# Properties predicted by machine learning for materials that may not exist (not first-principles results)

We ran ML-r²SCAN on Al3Sc4Y2C3 (C2/c) and found that its bulk modulus is 89 GPa.
We ran ML-r2SCAN with HSE06 band edges on WN on GaN(000-1) (remark: this method failed a lab check) and found that its electron barrier is 1.5 eV.
We ran ML-r2SCAN+rVV10 on Ga16S23 (I41md) and found that its shear modulus is 22 GPa.
We ran ML-r²SCAN on amorphous In76Hf24 oxide (remark: a learned potential made the glass) and found that its static dielectric constant is 17.